Neural-network predictions:

ML-HSE06 hybrid DFT run on K₃Ce₂CdCuS₆ (space group P2₁/c) finished: estimated band gap Eg = 2.7 eV
ML-r2SCAN+rVV10 run on Cu₂HgSiSe₄(110) deposited on Sb₂Te₂Se(0001) (remark: this method failed a lab check) finished: separation work = 0.3 J/m2
ML-r2SCAN+rVV10 run on amorphous Si39Ge9Te52 (remark: a learned potential made the glass) finished: mass density = 4.3 g/cm^3
ML-r2SCAN+rVV10 run on 1L MoSi₂N₄/TaS₂ interface finished: energy per unit area to separate the interface into unrelaxed slabs = 0.3 J/m2
ML-HSE06 hybrid DFT run on InGaAl2Sb4 (space group P-421c), Sb on Al's site (remark: further charges may be stable) finished: acceptor ionization energy (0/-) = 1.3 eV
ML-r2SCAN+rVV10 run on AlAs(110) deposited on BaO₂(001) (remark: this method failed a lab check) finished: separation work = 0.7 J/m2
ML-r2SCAN meta-GGA run on CaMg₂P₂ (space group P3̄m1) finished: orientation-averaged linear expansion coefficient α(300 K) = 13 10⁻⁶/K
ML-HSE06 hybrid DFT run on KYCdBr₆ (space group P3̄1c) finished: estimated band gap Eg = 4.8 eV
ML-r2SCAN+rVV10 run on CsTmS₂ (space group P6₃/mmc) finished: effective mass of holes = 1.1 mₑ
ML-r2SCAN meta-GGA run on ScRhIrCa (space group Pmmm) finished: ħω_p = 5.9 eV
ML-HSE06 + spin-orbit coupling run on interface of InₓGa₁₋ₓP (x = 0.6875) with MgS₁₋ₓSeₓ (x = 0.5625), (001) orientation, at the in-plane lattice constant of GaAs (remark: this method failed a lab check) finished: valence band offset (In₀.₆₈₇₅Ga₀.₃₁₂₅P relative to MgS₀.₄₃₇₅Se₀.₅₆₂₅) = 1.5 eV
ML-r2SCAN+rVV10 run on Cs2Sc2BiSb (space group I4mm) finished: ħω_p = 1.4 eV
ML-r2SCAN with HSE06 band edges run on HfW₂ contact to InP(110) (remark: this method failed a lab check) finished: n-type Schottky barrier = 0.3 eV
ML-r2SCAN+rVV10 run on Cs₂NpPu₂Se₆ (space group Cc) finished: estimated band gap Eg = 0.4 eV
ML-GW (G0W0@HSE06) run on Cs₄WS₅ (space group P2₁) finished: estimated band gap Eg = 2.4 eV
ML-r2SCAN meta-GGA run on TiNb₃C₄ (space group R3̄m) finished: resistivity ρ at 300 K = 30 μΩ cm
ML-PBE0 run on Sm₂SiO₅ (space group P2₁/c) (remark: without LO-TO splitting) finished: maximum zone-center phonon frequency (no LO-TO splitting) = 1030 cm-1
ML-HSE06 hybrid DFT run on a-Si₀.₈₇Y₀.₁₃O₁.₄₈N₀.₃₀₃ (remark: a learned potential made the glass) finished: estimated gap with tail states = 4.9 eV
ML-r2SCAN meta-GGA run on CsK3U4O12F4 (space group P2/m) finished: conduction-band effective mass = 20 mₑ
ML-r2SCAN meta-GGA run on Ir (space group Fm-3m), dilute Si solute finished: E_sol relative to the pure solute element = -0.4 eV
ML-HSE06 hybrid DFT run on amorphous As50La38Mg12 oxide (remark: a learned potential made the glass) finished: estimated gap with tail states = 5.0 eV
ML-HSE06 hybrid DFT run on Na2Ge(OH)6 (space group R-3) finished: high-frequency dielectric constant ε∞ = 2.4
ML-r2SCAN meta-GGA run on Ni₈PdSe₈ (space group Fm3̄m) finished: estimated band gap Eg = 0.0 eV
ML-r2SCAN+rVV10 with HSE06 band edges run on P63/mmc WS2(0001) on Pm-3m K3AuO(110) finished: valence band offset (WS₂ relative to K₃AuO) = -0.7 eV
an ML model of a dielectric-dependent hybrid + spin-orbit coupling run on BaHf0.75Ti0.25O3/Ba0.5Ca0.5Sn0.75Ti0.25O3 on BaSn0.75Ge0.25O3(001) (remark: this method failed a lab check) finished: valence band offset (BaHf₀.₇₅Ti₀.₂₅O₃ relative to Ba₀.₅Ca₀.₅Sn₀.₇₅Ti₀.₂₅O₃) = 0.2 eV
ML-HSEsol run on Ga₂SeBr₄ (space group I4/mmm) finished: low-frequency dielectric constant = 6.1
ML-r2SCAN+rVV10 run on Hf₃Sn₂S₈ (space group C2/m) finished: effective mass of holes = 0.5 mₑ
ML-r2SCAN+rVV10 run on LaTeBr (space group P4/nmm) finished: estimated band gap Eg = 0.9 eV
ML-r2SCAN meta-GGA run on BaScPd₂Ga₂ (space group P3̄m1) finished: ħω_p = 4.2 eV
ML-r2SCAN+rVV10 run on ZrP2S6 (space group P42/m) (remark: without LO-TO splitting) finished: maximum zone-center phonon frequency (no LO-TO splitting) = 627 cm-1
ML-HSE06 + spin-orbit coupling run on interface of In₀.₁₈₇₅Al₀.₆₈₇₅Ga₀.₁₂₅As₀.₇₅Sb₀.₂₅ with GaAs₁₋ₓSbₓ (x = 0.9375), (001) orientation, at the in-plane lattice constant of InP (remark: this method failed a lab check) finished: conduction band offset (GaAs₀.₀₆₂₅Sb₀.₉₃₇₅ relative to In₀.₁₈₇₅Al₀.₆₈₇₅Ga₀.₁₂₅As₀.₇₅Sb₀.₂₅) = 0.0 eV
ML-r2SCAN meta-GGA run on AgMg₂AlSe₄(102) (space group I4̄2m) finished: ionization potential = 5.9 eV